1. VN/N-terminated diamond(111) interface: ML-r²SCAN interfacial energy per unit area (γ_int) 3.44 J m-2